Surrogate-model predictions

| formula | symmetry | case | functional | remark | charge-state transition level (-/2-) referenced to the VBM [eV] |
|---|---|---|---|---|---|
| monoclinic hafnium oxide | P2_1/c | pair made of cobalt at an interstitial site and a tin substitutional on hafnium | ML-predicted HSE06 | shallow levels aren't counted | 4.57 |